Rough figures, taken from calculations and perturbed at random

Task: estimate the approximate HSE06 result for a vacancy of O next to a vacancy of O in Hf0.5Zr0.5O2 in hafnia's polar orthorhombic form, with Hf and Zr in alternate (001) planes.
Answer: energy released by the reaction v_O(-1) + v_O(-1) → v_O–v_O(-2) 0.35 eV

Q: What does approximate HSE06 give for a Cl_O substitution paired with Ge substituting for Al in alpha-Al2O3?
A: The binding energy for all-neutral constituents is 3.2 eV.

Task: estimate the approximate HSE06 result for Ge on the Si sublattice and one Mg atom in place of a host Si atom on neighbouring sites in β-Si3N4 (remark: Ge_Si–Mg_Si(-4) has rearranged away from the named sites; some electrons of Ge_Si–Mg_Si(-4) may be the host's own; Ge_Si–Mg_Si(-4) may not be converged).
Answer: defect-pair binding energy for Ge_Si(-2) + Mg_Si(-2) → Ge_Si–Mg_Si(-4) -1.77 eV

Q: What does approximate HSE06 give for a complex of a vacancy on the Se site and a missing Se atom in zinc-blende ZnSe (space group F-43m)?
A: The neutral binding energy is 0.25 eV.

Task: estimate the approximate HSE06 result for Ga on Zn's site next to a vacancy of Zn in wurtzite ZnO.
Answer: binding energy (positive if they attract) (Ga_Zn(+1) + v_Zn(-2) → Ga_Zn–v_Zn(-1)) 1.18 eV

Task: estimate the approximate HSE06 result for Cd on Ga's site next to S on N's site in wurtzite GaN (space group P63mc).
Answer: binding energy of the pair in charge state 0 0.32 eV

Task: estimate the approximate HSE06 result for F at an O site next to a N interstitial in monoclinic HfO2 (space group P21/c) (remark: F_O–N_i can rearrange into a lower defect; N_i can rearrange into a lower defect).
Answer: binding energy when E_F lies at mid-gap 0.63 eV

Task: estimate the approximate HSE06 result for N on O's site next to Si on Zr's site in monoclinic ZrO2 (space group P21/c).
Answer: association energy for N_O(-1) + Si_Zr(0) → N_O–Si_Zr(-1) 0.27 eV

Task: estimate the approximate HSE06 result for the C_Si-Ga_Si pair in diamond cubic Si.
Answer: binding energy evaluated at the conduction band's bottom 0.23 eV

Q: What does approximate HSE06 give for a nearest-neighbor pair of the In vacancy and Se on the P site in zinc-blende InP (remark: Se_P–v_In can rearrange into a lower defect; v_In(0) can rearrange into a lower defect; the host may rearrange around v_In(0); v_In can rearrange into a lower defect)?
A: The binding energy (positive if they attract) (between neutral defects) is 1.77 eV.

Task: estimate the approximate HSE06 result for Al on Ga's site next to interstitial Ga in β-Ga2O3.
Answer: binding energy in the neutral charge state -0.29 eV

Task: estimate the approximate HSE06 result for the nearest-neighbour configuration of one N atom in place of a host O atom and In substituting for Sn in romarchite (SnO).
Answer: binding energy (positive if they attract) (In_Sn(-1) + N_O(-1) → In_Sn–N_O(-2)) -0.54 eV